These calculated values have been blurred a little, so none is exact

{"compound": "GaN", "system": "interstitial P, q = -1, wurtzite", "method": "approximate HSE06", "remark": "In r2SCAN a form with the displaced host atom further from the guest, or the host further rearranged, lies up to 0.5 eV below the lowest compact form", "migration barrier (within the (0 0 1) plane) [eV]": 1.73}